{"compound": "amorphous Ta44Si26Al23Ti7 oxynitride with 17% N", "method": "an ML model of a learned potential", "mass per unit volume [g/cm3]": 5.03}
{"compound": "amorphous As74Mg26 oxide", "method": "an ML model of a learned potential", "mass per unit volume [g/cm3]": 3.49}
{"compound": "a-Mg0.49Ta0.23Sc0.2Al0.08O1.27N0.14", "method": "an ML model of a learned potential", "mass per unit volume [g/cm3]": 4.87}
{"compound": "amorphous Si81Sc10Er9 oxide", "method": "an ML model of a learned potential", "mass per unit volume [g/cm3]": 2.67}
{"compound": "glassy (Al2O3)0.366(SiO2)0.592(La2O3)0.042", "method": "an ML model of a learned potential", "mass per unit volume [g/cm3]": 2.81}
{"compound": "amorphous Ga10Ge15Mg10S65", "method": "an ML model of a learned potential", "mass per unit volume [g/cm3]": 2.67}
{"compound": "glassy (SiO2)0.658(La2O3)0.181(Ta2O5)0.161", "method": "an ML model of a learned potential", "mass per unit volume [g/cm3]": 4.77}
{"compound": "glassy Al0.64Si0.36O1.061N0.413", "method": "an ML model of a learned potential", "mass per unit volume [g/cm3]": 2.84}
{"compound": "glassy Ga14Ge3Te65S18 (at.%)", "method": "an ML model of a learned potential", "mass per unit volume [g/cm3]": 5.11}
{"compound": "glassy (TiO2)0.625(SiO2)0.333(La2O3)0.042", "method": "an ML model of a learned potential", "mass per unit volume [g/cm3]": 3.75}
{"compound": "glassy (SiO2)0.692(SrO)0.227(Sc2O3)0.081", "method": "an ML model of a learned potential", "mass per unit volume [g/cm3]": 2.96}
{"compound": "glassy (SiO2)0.46(SrO)0.391(Al2O3)0.149", "method": "an ML model of a learned potential", "mass per unit volume [g/cm3]": 3.25}
{"compound": "amorphous As36Sb10Te42S12", "method": "an ML model of a learned potential", "mass per unit volume [g/cm3]": 5.13}
{"compound": "glassy Al0.51Y0.38Ti0.11O1.25N0.203", "method": "an ML model of a learned potential", "mass per unit volume [g/cm3]": 4.02}
{"compound": "amorphous Ge27Ga25S48", "method": "an ML model of a learned potential", "mass per unit volume [g/cm3]": 3.63}
{"compound": "glassy Ta14Ge9Se77 (at.%)", "method": "an ML model of a learned potential", "mass per unit volume [g/cm3]": 4.55}
{"compound": "glassy As39Te12Se49 (at.%)", "method": "an ML model of a learned potential", "mass per unit volume [g/cm3]": 4.47}
{"compound": "amorphous As48Y10Se42", "method": "an ML model of a learned potential", "mass per unit volume [g/cm3]": 4.48}
{"compound": "glassy aluminum magnesium silicon scandium oxide (Al₀.₄₆Mg₀.₂₇Si₀.₁₉Sc₀.₀₈O₁.₄₆)", "method": "an ML model of a learned potential", "mass per unit volume [g/cm3]": 2.84}
{"compound": "glassy (SiO2)0.704(Al2O3)0.235(TiO2)0.062", "method": "an ML model of a learned potential", "mass per unit volume [g/cm3]": 2.40}
{"compound": "glassy (Ta2O5)0.462(La2O3)0.248(SiO2)0.291", "method": "an ML model of a learned potential", "mass per unit volume [g/cm3]": 6.09}
{"compound": "glassy Ga9Te20S71 (at.%)", "method": "an ML model of a learned potential", "mass per unit volume [g/cm3]": 3.27}
{"compound": "glassy (SrO)0.421(SiO2)0.409(Al2O3)0.17", "method": "an ML model of a learned potential", "mass per unit volume [g/cm3]": 3.31}
{"compound": "amorphous As8Ga3Te89", "method": "an ML model of a learned potential", "mass per unit volume [g/cm3]": 5.76}
{"compound": "amorphous Ge53La37Mg10 oxynitride with 21% N", "method": "an ML model of a learned potential", "mass per unit volume [g/cm3]": 4.98}
{"compound": "glassy (MgO)0.71(Al2O3)0.187(Nb2O5)0.103", "method": "an ML model of a learned potential", "mass per unit volume [g/cm3]": 3.62}
{"compound": "amorphous Si59Al21Y20 oxide", "method": "an ML model of a learned potential", "mass per unit volume [g/cm3]": 2.92}
{"compound": "amorphous As24Al8Ga68", "method": "an ML model of a learned potential", "mass per unit volume [g/cm3]": 4.69}
{"compound": "glassy (GeO2)0.837(Al2O3)0.163", "method": "an ML model of a learned potential", "mass per unit volume [g/cm3]": 3.18}
{"compound": "glassy Ge16Si11Sb16Se39S18 (at.%)", "method": "an ML model of a learned potential", "mass per unit volume [g/cm3]": 3.97}
{"compound": "glassy (TiO2)0.55(GeO2)0.45", "method": "an ML model of a learned potential", "mass per unit volume [g/cm3]": 3.83}
{"compound": "glassy Ge17As12Sb22Te39Se10 (at.%)", "method": "an ML model of a learned potential", "mass per unit volume [g/cm3]": 5.49}